ML-r2SCAN+U predicts that Ag$_{4}$Ni$_{3}$Y$_{3}$Rb$_{2}$F$_{21}$ (P2$_{1}$, #4) has a hole effective mass of 20.6 m₀. ML-r2SCAN+U gives CrGaInF$_{6}$ (C2, #5) a hole effective mass of 27.6 m₀. ML-r2SCAN+rVV10 predicts that SnMgRb$_{2}$Cl$_{6}$ (Fm-3m, #225) has a hole effective mass of 1.18 m₀. ML-DFT-r2SCAN gives Nb$_{2}$TiMg$_{2}$K$_{3}$F$_{20}$ (Cmm2, #35) a hole effective mass of 48 m₀. ML-r2SCAN+U predicts that U$_{3}$Rb$_{4}$O$_{10}$ (Cmmm, #65) has a hole effective mass of 29.8 m₀. ML-r2SCAN+rVV10 gives ZrMg$_{4}$S$_{6}$ (Cc, #9) a hole effective mass of 1.31 m₀. ML-r2SCAN+rVV10 predicts that Mg2CdCuAg3TeS4 (Cmc21) has a hole effective mass of 0.89 m₀. ML-r2SCAN+U gives FeYTeO$_{6}$ (P-31c, #163) a hole effective mass of 9.0 m₀. ML-DFT-r2SCAN predicts that Fe$_{8}$Ba$_{3}$SeS$_{16}$ (P2$_{1}$/c, #14) has a hole effective mass of 6.5 m₀. ML-DFT-r2SCAN predicts that BiSr$_{4}$O$_{7}$ (P2$_{1}$/m, #11) has a hole effective mass of 5.6 m₀. ML-r2SCAN+rVV10 gives BrC$_{3}$NS$_{2}$Cl$_{5}$ (P-1, #2) a hole effective mass of 6.1 m₀. ML-r2SCAN+rVV10 predicts that Ga$_{8}$Cd$_{7}$MgP$_{8}$S$_{8}$ (P1, #1) has a hole effective mass of 0.65 m₀. ML-r2SCAN+rVV10 gives Ba$_{4}$TeO$_{3}$ (Cm, #8) a hole effective mass of 1.19 m₀. ML-r2SCAN+rVV10 predicts that Pb$_{2}$Cu$_{10}$O$_{16}$Se$_{4}$Cl$_{7}$ (Cm, #8) has a hole effective mass of 4.7 m₀. ML-r2SCAN+U predicts that BaNi$_{3}$As$_{4}$O$_{14}$ (P2$_{1}$/c, #14) has a hole effective mass of 16.2 m₀. ML-DFT-r2SCAN gives Cs$_{15}$Fr$_{5}$H$_{4}$F$_{16}$ (P2$_{1}$, #4) a hole effective mass of 6.3 m₀. ML-r2SCAN+rVV10 gives Sn$_{3}$K$_{6}$As$_{5}$ (Pmmn, #59) a hole effective mass of 1.75 m₀. ML-r2SCAN+U predicts that InCr(BO3)2 (P-1) has a hole effective mass of 4.6 m₀. ML-r2SCAN+U predicts that KFeHTlP2O9 (P-1) has a hole effective mass of 6.3 m₀. ML-DFT-r2SCAN predicts that Mn$_{3}$Er$_{3}$SbSi$_{2}$O$_{14}$ (P321, #150) has a hole effective mass of 11.1 m₀. ML-DFT-r2SCAN predicts that W$_{4}$TiNa$_{4}$O$_{16}$ (I4$_{1}$/a, #88) has a hole effective mass of 12.4 m₀. ML-DFT-r2SCAN predicts that Na$_{6}$Mg$_{2}$C$_{4}$O$_{16}$Se (Fd-3, #203) has a hole effective mass of 26.7 m₀. ML-r2SCAN+U predicts that Cu$_{5}$V$_{2}$Ti$_{2}$S$_{4}$O$_{26}$ (Amm2, #38) has a hole effective mass of 6.5 m₀. ML-DFT-r2SCAN gives Ca3ZnO4 (P-43m) a hole effective mass of 3.8 m₀.